# Predictions of a model fitted to DFT for possibly hypothetical materials (not simulated directly)

the AlSb0.75As0.25–ZnTe heterointerface (substrate: ZnTe(001)) was studied in ML-HSE06 + SOC (remark: this method failed a lab check), where its VBM of AlAs0.25Sb0.75 relative to ZnTe equals 0.27 eV. Within ML-HSE06 + SOC, the GaSb–Al0.5In0.5As heterointerface (substrate: GaAs(110)) (remark: this method failed a lab check) is found to have a VBM of GaSb relative to In0.5Al0.5As of 1.24 eV. the In0.0625Al0.8125Ga0.125N–GaN heterointerface (substrate: Al0.5Ga0.5N(10−10)) was studied in ML-HSE06 + SOC (remark: this method failed a lab check), where its VBM of In0.0625Al0.8125Ga0.125N relative to GaN equals -0.61 eV. the Ga0.625In0.375P–Ga0.8125In0.1875As heterointerface (substrate: GaAs(110)) was studied in ML-HSE06 + SOC (remark: this method failed a lab check), where its VBM of In0.375Ga0.625P relative to In0.1875Ga0.8125As equals -0.55 eV. Within ML-HSE06 + SOC, In0.625Al0.1875Ga0.1875P/ZnS0.5625Se0.4375 on In0.625Ga0.375P(001) (remark: this method failed a lab check) is found to have a VBM of In0.625Al0.1875Ga0.1875P relative to ZnS0.5625Se0.4375 of 0.43 eV. Within ML-HSE06 + SOC, the GaAs0.4375P0.4375Sb0.125–Ga0.25Al0.75As heterointerface (substrate: InP(001)) (remark: this method failed a lab check) is found to have a VBM of GaAs0.4375P0.4375Sb0.125 relative to Al0.75Ga0.25As of 0.45 eV. Within ML-HSE06 + SOC, the Cd0.6875Zn0.3125Se–InAs heterointerface (substrate: GaSb(001)) (remark: this method failed a lab check) is found to have a VBM of Zn0.3125Cd0.6875Se relative to InAs of -0.71 eV. Within ML-HSE06 + SOC, ZnSe0.3125Te0.6875/In0.3125Al0.6875As0.875P0.125 on ZnTe(110) (remark: this method failed a lab check) is found to have a VBM of ZnSe0.3125Te0.6875 relative to In0.3125Al0.6875As0.875P0.125 of -0.07 eV. Within ML-HSE06 + SOC, GaAs0.8125P0.1875/Hg0.1875Zn0.8125S on GaAs(110) (remark: this method failed a lab check) is found to have a VBM of GaAs0.8125P0.1875 relative to Hg0.1875Zn0.8125S of 1.15 eV. the In0.125Al0.3125Ga0.5625As–ZnTe0.125Se0.875 heterointerface (substrate: GaAs(110)) was studied in ML-HSE06 + SOC (remark: this method failed a lab check), where its VBM of In0.125Al0.3125Ga0.5625As relative to ZnSe0.875Te0.125 equals 0.62 eV. the Ga0.25In0.75As–In0.5625Ga0.4375As0.5625Sb0.4375 heterointerface (substrate: InAs(001)) was studied in ML-HSE06 + SOC (remark: this method failed a lab check), where its VBM of In0.75Ga0.25As relative to In0.5625Ga0.4375As0.5625Sb0.4375 equals -0.26 eV. In0.375Al0.375Ga0.25As0.6875P0.3125/In0.25Al0.5625Ga0.1875As on ZnTe(001) was studied in ML-HSE06 + SOC (remark: this method failed a lab check), where its VBM of In0.375Al0.375Ga0.25As0.6875P0.3125 relative to In0.25Al0.5625Ga0.1875As equals 0.01 eV. the AlSb0.6875As0.3125–AlSb0.5As0.5 heterointerface (substrate: AlP0.5Sb0.5(001)) was studied in ML-HSE06 + SOC (remark: this method failed a lab check), where its VBM of AlAs0.3125Sb0.6875 relative to AlAs0.5Sb0.5 equals 0.24 eV. Within ML-HSE06 + SOC, In0.625Al0.1875Ga0.1875As/In0.1875Al0.8125As on InAs0.5625P0.4375(001) (remark: this method failed a lab check) is found to have a VBM of In0.625Al0.1875Ga0.1875As relative to In0.1875Al0.8125As of 0.16 eV. Within ML-HSE06 + SOC, the ZnSe0.3125S0.6875–GaP heterointerface (substrate: GaP(001)) (remark: this method failed a lab check) is found to have a VBM of ZnS0.6875Se0.3125 relative to GaP of -0.71 eV. the InAs–Cd0.1875Mg0.8125S0.4375Se0.5625 heterointerface (substrate: InAs(001)) was studied in ML-HSE06 + SOC (remark: this method failed a lab check), where its VBM of InAs relative to Cd0.1875Mg0.8125S0.4375Se0.5625 equals 1.52 eV.